the CdS(10-10)/TaB interface was studied in ML-DFT-r2SCAN, where its interface energy per unit area equals 1.5 J/m².
Within ML-DFT-r2SCAN, the Ga2AsSb(110)/RhSb interface is found to have an interface energy per unit area of 0.5 J/m².
the GaP(110)/Ta2Co interface was studied in ML-DFT-r2SCAN, where its interface energy per unit area equals 0.7 J/m².
the F-terminated diamond(110)/PtSn2 interface was studied in ML-DFT-r2SCAN, where its interface energy per unit area equals -4.1 J/m².
Within ML-DFT-r2SCAN, the CdS(000-1)/Sc3RuC4 interface is found to have an interface energy per unit area of -1.7 J/m².
HfMo2 on H-terminated diamond(001) was studied in ML-DFT-r2SCAN, where its interface energy per unit area equals 2.8 J/m².
the InGaP2(110)/Cu2As interface was studied in ML-DFT-r2SCAN, where its interface energy per unit area equals 0.4 J/m².
Within ML-DFT-r2SCAN, the Cd2SeTe(110)/Ir2Si interface is found to have an interface energy per unit area of 1.2 J/m².
the CdZnTe2(001)/MnB interface was studied in ML-DFT-r2SCAN, where its interface energy per unit area equals 2.6 J/m².
Ti3Sb on Si(001), with segregated Ge was studied in ML-DFT-r2SCAN, where its interface energy per unit area equals 0.2 J/m².
the InAlAs2(001)/Pd3Sn interface was studied in ML-DFT-r2SCAN, where its interface energy per unit area equals 0.6 J/m².
NbZn3 on Ge(001) was studied in ML-DFT-r2SCAN, where its interface energy per unit area equals 1.0 J/m².
Within ML-DFT-r2SCAN, ErSi on Ge(110) is found to have an interface energy per unit area of 0.0 J/m².
Within ML-DFT-r2SCAN, the 4H-SiC(000-1)/Eu interface is found to have an interface energy per unit area of 1.0 J/m².
the Ga2AsSb(001)/RhSn interface was studied in ML-DFT-r2SCAN, where its interface energy per unit area equals 0.7 J/m².
RuSb on BP(110) was studied in ML-DFT-r2SCAN, where its interface energy per unit area equals 1.4 J/m².
the H-terminated diamond(111)/Hf2Pd interface was studied in ML-DFT-r2SCAN, where its interface energy per unit area equals 0.6 J/m².
ZrVSi on Ge(001) was studied in ML-DFT-r2SCAN, where its interface energy per unit area equals 0.4 J/m².
the 4H-SiC(000-1)/PtGe interface was studied in ML-DFT-r2SCAN, where its interface energy per unit area equals 1.2 J/m².
Within ML-DFT-r2SCAN, LaPd3 on AlGaAs2(110) is found to have an interface energy per unit area of 0.2 J/m².
Within ML-DFT-r2SCAN, FeCo2Ga on diamond(111) is found to have an interface energy per unit area of 4.1 J/m².
Within ML-DFT-r2SCAN, NbNi3 on AlGaN2(10-10) is found to have an interface energy per unit area of 1.7 J/m².
Within ML-DFT-r2SCAN, the AlAs(001)/YIn interface is found to have an interface energy per unit area of -0.6 J/m².
Within ML-DFT-r2SCAN, Sc3CoC4 on InP(001) is found to have an interface energy per unit area of -0.4 J/m².
Within ML-DFT-r2SCAN, TiH2 on ZnO(10-10) is found to have an interface energy per unit area of -1.4 J/m².
the BP(001)/V3Si interface was studied in ML-DFT-r2SCAN, where its interface energy per unit area equals 1.4 J/m².
Within ML-DFT-r2SCAN, Cd on Cd2SeTe(110) is found to have an interface energy per unit area of 0.4 J/m².
Within ML-DFT-r2SCAN, HfAl3 on β-Ga2O3(010) is found to have an interface energy per unit area of -1.1 J/m².
the AlSb(110)/Yb3Si5 interface was studied in ML-DFT-r2SCAN, where its interface energy per unit area equals 0.4 J/m².
the AlN(10-10)/RuO2 interface was studied in ML-DFT-r2SCAN, where its interface energy per unit area equals -1.4 J/m².
Within ML-DFT-r2SCAN, the AlN(0001)/Er5Ga3 interface is found to have an interface energy per unit area of 1.2 J/m².
Within ML-DFT-r2SCAN, Au5Sn on CdTe(110) is found to have an interface energy per unit area of 0.3 J/m².